Estimates, from a fitted model

# ML-estimated band-gap energy [eV]; ML-estimated Debye temperature [K]
Cs2Ho3SnAs5, 0.69 196
Ho3Li3O12Se2, 4.73 455
AgCl6I2Rb4Tb, 3.92 149
half-Heusler ErPdSb, 0.23 267
AgBiO8Te2, 2.55 325
tungsten molybdenum oxide (W0.95Mo0.05O3), 2.75 393
KNi0.9Co0.1Cl3, 3.16 221
HoSb0.25Cr0.75O3, 2.68 481
Sb3.94P0.06Cl3BrO4, 3.09 189
AgCeTe3, 0.42 171
cesium aluminum selenide (CsAlSe2), 3.70 137
Br3Ca3P, 3.17 280
potassium samarium copper selenide (KSm2CuSe4), 1.57 221
sodium lithium cadmium phosphide (Na0.1Li0.9CdP), 1.35 347
CsBePS3, 3.51 212
nickel cadmium tin selenide (NiCdSnSe4), 0.99 195
MgGeAs2 (magnesium germanium diarsenide), 1.49 296
KSn2As3O12 (space group R-3c), 3.81 382
LiO0.05S0.95, 2.37 392
Sb2S0.05Te2.95, 0.29 163
Sb0.05Bi0.95F3, 4.21 252
NaO7SbSe2, 4.23 306
B9H8S0.6Se0.4, 4.84 373
As0.3P0.7, 0.18 272